Approximate values: calculated results with some random noise added.

For the Sn<sub>Ge</sub>–Bi<sub>Ge</sub> pair in germanium, the lowest total energy found for defects 4.71 Å apart minus that of the nearest pair in the +1 charge state expected from approximate DFT (r2SCAN) is about 0.11 eV.
With the approximate DFT (r2SCAN) functional, the lowest total energy found for defects 3.53 Å apart minus that of the nearest pair in the +1 charge state for the Ti<sub>Ga</sub>–S<sub>O</sub> pair in β-gallium oxide (C2/m) works out to -0.42 eV.
The entry for the F<sub>O</sub>–F<sub>O</sub> pair in anatase titanium dioxide records the approximate DFT (r2SCAN) lowest total energy found for defects 3.78 Å apart minus that of the nearest pair in the +2 charge state as -0.13 eV.
For the lowest total energy found for defects 4.08 Å apart minus that of the nearest pair in the 0 charge state of the P<sub>Ge</sub>–N<sub>O</sub> pair in hexagonal germanium dioxide, approximate DFT (r2SCAN) yields about 0.58 eV.
If you need the lowest total energy found for defects 4.98 Å apart minus that of the nearest pair in the +4 charge state for the V<sub>O</sub>–W<sub>Hf</sub> pair in monoclinic hafnium oxide, approximate DFT (r2SCAN) gives -0.1 eV.
Result for the N<sub>O</sub>–Ga<sub>Si</sub> pair in low quartz (silica), approximate DFT (r2SCAN) level, lowest total energy found for defects 3.53 Å apart minus that of the nearest pair in the -2 charge state: -0.64 eV.
Within the approximate DFT (r2SCAN) approximation, the lowest total energy found for defects 4.43 Å apart minus that of the nearest pair in the -3 charge state for the C<sub>O</sub>–Al<sub>Zr</sub> pair in ordered Hf<sub>0.5</sub>Zr<sub>0.5</sub>O<sub>2</sub> (Pc, atomically ordered alloy) takes the value about -0.10 eV.
The approximate DFT (r2SCAN) functional places the lowest total energy found for defects 3.65 Å apart minus that of the nearest pair in the +2 charge state for the Ti<sub>Ga</sub>–Cl<sub>O</sub> pair in monoclinic gallium oxide at about -0.56 eV.
When the V<sub>F</sub>–Y<sub>Ca</sub> pair in calcium fluoride (Fm-3m) is treated with approximate DFT (r2SCAN), the lowest total energy found for defects 4.51 Å apart minus that of the nearest pair in the +2 charge state is -0.08 eV.
For the lowest total energy found for defects 5.35 Å apart minus that of the nearest pair in the 0 charge state for the Ge<sub>Y</sub>–Ca<sub>Y</sub> pair in bixbyite yttrium oxide, the approximate DFT (r2SCAN) value is about 0.30 eV.
If you need the lowest total energy found for defects 4.61 Å apart minus that of the nearest pair in the 0 charge state for the Zn<sub>Ga</sub>–Si<sub>Ga</sub> pair in IGZO (P2/m, atomically ordered alloy), approximate DFT (r2SCAN) gives 0.27 eV.
